Estimates, from a fitted model

Columns: ML-estimated highest Γ-point phonon frequency [cm⁻¹]; ML-estimated shear modulus [GPa]; ML-estimated Young's modulus [gigapascals]; ML-estimated Debye temperature Θ_D [K]
CsS2Br (P21/c): 458 5.4 14.1 130
K2BrF7: 571 9.2 23.5 220
Ca2ScFeO5: 724 59 157 520
SrMnSb3: 194 20.2 50 190
BrF6Li: 633 11.4 28.2 250
Ca2SmTaN4: 781 70 173 420
MnAlSeO4: 894 38.5 97 420
BaSrS2O8: 1191 25.8 63 340
Cd2O: 344 21.9 58 200
RbFePd3Se5O15: 861 19.4 49.0 250
Na4ZnP2: 389 13.3 33.6 300
Cs2ZrI6: 185 6.3 15.9 110
Zr0.9Hf0.1Cl3.1 (P63/mcm): 378 10.2 26.4 190
GdCa6ClO7: 536 59 143 490
CaAg4N2: 530 28.7 74 220
FeSb2Se: 260 40.7 100 250
NaCaCoGeF9: 645 24.0 60 370
Mo1.1Si0.9Se4: 533 23.8 59 240
Li6CdCl8 (Fm-3m): 290 15.5 38.6 300
Ba3ZnMnO6: 609 49.9 128 340
RbAuF3: 499 12.1 32.6 180
Rb2PdBr4 (rubidium tetrabromopalladate) (P4/mmm): 241 6.4 16.0 130
Li4HgP2: 437 24.8 62 320
Sr3In2N4: 569 49.1 123 350
RbSeCI: 1007 5.4 13.9 120
LiCoSiH2O5: 2431 44.2 112 570
RbLaSO: 421 28.2 74 260
CsPdC2: 2145 12.7 33.9 180
PdPt3F10: 589 19.9 51 230
B4P: 1036 199 454 1200
Sm2Pb2O7: 648 71 182 380
RbAg0.05Ru2Au0.95: 283 24.1 65 160